Estimates for ideal, clean interfaces

P63/mcm Y5Ge3(10-10) on P42/mnm MoO2(100) was studied in surrogate r²SCAN+rVV10, where its ideal work of separation (W_sep) equals 2.96 J m⁻².
Within surrogate r²SCAN+rVV10, cubic KCl(110) with a cubic AlP(110) overlayer is found to have an ideal work of separation (W_sep) of 0.36 J m⁻².
Within surrogate r²SCAN+rVV10, tetragonal InGaSb2(100) [zincblende (110)] with a tetragonal Zr5Te4(110) overlayer (remark: this method failed a lab check: work of separation) is found to have an ideal work of separation (W_sep) of 0.7 J m⁻².
Within surrogate r²SCAN+rVV10, rhombohedral InF3(01-12) with a tetragonal Sn(101) overlayer (remark: this method failed a lab check: work of separation) is found to have an ideal work of separation (W_sep) of 0.77 J m⁻².